Crystal, Symmetry, Case, Method, Remark, Result
In0.125Ga0.875As0.0625P0.9375/In0.0625Ga0.9375P interface (substrate: InP(110)), -, -, ML-HSE06 with spin–orbit coupling, this method failed a lab check, hole barrier from In0.125Ga0.875As0.0625P0.9375 into In0.0625Ga0.9375P 0.00 eV
SrPtZn6, No. 123, -, ML-r²SCAN, -, Drude plasma frequency 5.83 eV
MgTi4GaC2, No. 187, -, ML-GGA-PBEsol, -, E_f -0.65 eV per atom
BaY8Mg7In8, No. 63, "In_i migration, path: the easiest", ML-r²SCAN on a learned potential's paths, -, barrier height for migration 0.81 eV
Pd3Sn on 4H-SiC(0001), -, -, ML-r²SCAN, -, interfacial energy σ 1.06 J/m2
Mo3Fe2Si3, No. 63, -, ML-GGA-PBEsol, -, shear modulus 126 GPa
Ca2Ti3AlMoO10, C2, -, ML-HSE, -, predicted VBM–CBM gap 1.61 eV
Fe3Zn2, No. 166, (11-20) facet, ML-r²SCAN, -, electron work function 4.65 eV
NbPbBi, I4/mmm, -, ML-r²SCAN, -, Drude plasma frequency 3.72 eV
NiAl(110) on Bi2O3(−101) (bismite structure), -, -, ML-r²SCAN+rVV10, this method failed a lab check, separation work 1.03 J/m2
Bi(0001) contact to ML GaS, -, -, ML-r²SCAN+rVV10, -, work of adhesion W_adh for rigid separation 0.21 J/m2
ZrSc4Ni5, No. 123, -, ML-r²SCAN, -, shear modulus 48.7 GPa